Surrogate-model predictions

1. m-zirconia, Zr-site Re next to O-site N: ML-predicted HSE06 (remark: shallow levels aren't counted) transition level ε(+/2+) measured down from the CBM 2.56 eV
2. 4H-silicon carbide (P63mc), C-site S next to Si-site Mg: ML-estimated HSE06 (remark: shallow levels aren't counted) transition level ε(0/+) measured down from the CBM 2.8 eV
3. baddeleyite-type hafnium oxide, vacancy on the Hf sublattice next to Hf-site In: estimated HSE06 (remark: shallow levels aren't counted) transition level ε(3−/−) measured down from the CBM 3.57 eV
4. β-silicon nitride, vacancy on the Si sublattice next to N-site Te: ML-HSE06 (remark: shallow levels aren't counted) transition level ε(0/+) measured down from the CBM 4.35 eV
5. HfZrO4 (Pc), Si on Hf's site next to interstitial O, an ordered alloy: estimated HSE06 (remark: shallow levels aren't counted) transition level ε(3−/2−) measured down from the CBM 0.05 eV
6. wurtzite gallium nitride, F in an interstitial position next to N-site S: surrogate HSE06 (remark: shallow levels aren't counted) transition level ε(0/2+) measured down from the CBM 2.94 eV
7. cubic diamond (carbon), native C interstitial next to substitutional Si: ML-predicted HSE06 (remark: shallow levels aren't counted) transition level ε(0/+) measured down from the CBM 4.12 eV
8. alpha-alumina (R-3c), O-site Si next to Al-site Ag: surrogate HSE06 (remark: shallow levels aren't counted) transition level ε(0/2+) measured down from the CBM 5.04 eV